These calculated values have been blurred a little, so none is exact

approximate HSE06 run on 4H-SiC, B_C substitutional defect with the Al_Si substitutional defect as its nearest neighbour finished: binding energy for Al_Si(-1) + B_C(-1) → Al_Si–B_C(-2) = -0.8 eV
approximate HSE06 run on α-quartz SiO2, nearest-neighbor pair of S replacing an O atom and Hf in place of one Si atom finished: binding energy (positive if they attract) (Hf_Si(0) + S_O(0) → Hf_Si–S_O(0)) = 0.15 eV
approximate HSE06 run on θ-Al2O3, interstitially diffusing Ar in the 0 charge state finished: long-range migration barrier (along [0 1 0]) = 0.16 eV
approximate HSE06 run on wurtzite GaN, lithium at a gallium site finished: transition level above valence band (+1/0) = 0 eV
approximate HSE06 run on Hf0.5Zr0.5O2 in hafnia's polar orthorhombic form, with Hf and Zr in alternate (001) planes, C on the O sublattice immediately neighbouring an empty O lattice site finished: charge-conserving binding energy for C_O(-2) + v_O(+2) → C_O–v_O(0) = 1.29 eV
approximate HSE06 run on wurtzite AlN, C_N-V_N complex finished: defect-pair binding energy for C_N(-1) + v_N(+1) → C_N–v_N(0) = 0.69 eV
approximate r2SCAN run on bulk hexagonal BN, interstitial Mn in charge state +2, unpaired electrons: 5 finished: migration barrier (within the (0 0 1) plane) = 0.4 eV